monoclinic UB₂O₆ (C2/c); ML-r2SCAN+rVV10 shifted to the HSE06 gap; estimated absorption onset energy minus bandgap: 0.181 eV
cubic HgSi₂₃ (mercury silicide) (Pm3̄n); ML-r2SCAN shifted to the HSE06 gap; estimated absorption onset energy minus bandgap: 0.593 eV